Values estimated by a neural network for real and hypothetical materials:

With ML-r²SCAN+U, we obtain for Ac2ZnO4 (space group I4/mmm) a shear modulus of elasticity of 67 GPa. Calculations on a film of LaOCl(001) on PtS(001) (P4_2/m) with ML-r²SCAN+rVV10 (remark: this method failed a lab check) yield an interfacial work of separation of 0.44 J/m². With ML-r²SCAN and HSE06, we obtain for Zn3SnSe4 (space group Cm) a static dielectric constant of 13.3. With ML-r²SCAN with HSE06 band edges, we obtain for ScGa2 on a GaN(0001) substrate (remark: this method failed a lab check) an electron barrier height of 0.72 eV. Calculations on the Ta(110)/monolayer GaTe contact with ML-r²SCAN+rVV10 yield an unrelaxed work of separation W_sep of 1.58 J/m². Calculations on Mg2SeBr2 (space group P-3m1) with ML-HSE06+D3 yield an estimated energy band gap of 4.01 eV. Calculations on the Pd(100)/monolayer Bi2Te3 contact with ML-r²SCAN+rVV10 yield an unrelaxed work of separation W_sep of 2.42 J/m². With ML-HSE06+SOC, we obtain for the GaPSb (Sb fraction 0.625)/In0.8125Ga0.1875As0.5Sb0.5 interface, coherently strained to (001)-oriented GaAs (remark: this method failed a lab check) a conduction band discontinuity ΔEc (positive if higher in In0.8125Ga0.1875As0.5Sb0.5) of -0.60 eV. With ML-r2SCAN, we obtain for Ni21InB20 (space group Pm-3m) a formation energy per atom of -0.18 eV per atom. Calculations on NbSiCuGa (space group F-43m) with ML-r2SCAN yield a Drude plasma frequency of 4.82 eV. With ML-r2SCAN, we obtain for Be3ScC4 (space group Cmmm) (remark: without LO-TO splitting) a top zone-centre optical mode of 1339 cm^-1. With an ML model of a dielectric-dependent hybrid+SOC, we obtain for the Ba0.5Sr0.5TiO3/PbTiO3 interface, coherently strained to (001)-oriented K0.5Ag0.5TaO3 (remark: this method failed a lab check) a valence band discontinuity ΔEv (positive if higher in Ba0.5Sr0.5TiO3) of -0.86 eV.